Machine-learning estimates for real and hypothetical materials.

With ML-r²SCAN, we obtain for Be2GeON2 [Pmc21] a predicted least direct gap slope with log volume of -7.03 eV.

Calculations on AgLa2Sn8 [P4/mmm] with ML-r²SCAN yield a resistivity times mean free path along best axis of 13.9 ×10⁻¹⁶ Ω m².

Calculations on Ag2Au2Ba5Cu [P4/mmm] with ML-r²SCAN yield a reflectance (450 nm) of 37.7 %.

With ML-r²SCAN, we obtain for AlAu3 [Fm-3m] an elastic constant (C11) of 150 GPa.

With ML-r²SCAN, we obtain for K2HSrMgY3Mn4O16 [P-1] a lead of parallel spins over the best other order of -7 meV per magnetic atom.

With ML-r2SCAN shifted to the HSE06 gap, we obtain for B6O15Sc4 [R3] an onset of direct absorption at 10 per μm of 6.82 eV.

With ML-r2SCAN + SOC, we obtain for AgCoGeS4 [Cm] a valence spin splitting coefficient α of 0.1164 eV Å.

Calculations on CsF6K3Rb2 [P-1] with ML-r2SCAN+rVV10 yield a volume of 20.9 Å³/atom.

With ML-r²SCAN, we obtain for C5ScZr4 [I4/m] a cohesive energy with spin-orbit coupling of 7.27 eV/atom.

Calculations on Sc6WI10 [P-1] with ML-r2SCAN+rVV10 yield a hole density of states mass of 3.70 m_e.

With ML-r²SCAN, we obtain for Co2In5Zn [Pnnm] an interband ε2 (0.75 eV) of 25.5.

With ML-r2SCAN+rVV10 shifted to the HSE06 gap, we obtain for Cl8GaIn5 [F-43m] an onset of direct absorption at 1 per μm of 3.46 eV.